Rough figures, taken from calculations and perturbed at random

Q: What does approximate HSE06 give for the P_Si-P_Si pair in beta-Si3N4 in P63/m (remark: some electrons of P_Si–P_Si(-4) may be the host's own; P_Si–P_Si(-4) may not be converged)?
A: The -2/-4 level below the conduction band minimum is -0.22 eV.

Task: estimate the approximate r2SCAN result for N_O with a neighbouring V_O in charge state -1 in La2O3 (hexagonal) (remark: At the highest saddle the closed shell isn't the lowest electronic state).
Answer: hopping barrier for long-range diffusion (within the (0 0 1) plane) 1.67 eV